Estimated by a model fitted to DFT

At the ML-HSE06 level, the Al_Hf-Mo_Hf complex in monoclinic HfO2 shows a binding energy for all-neutral constituents of 2.79 eV.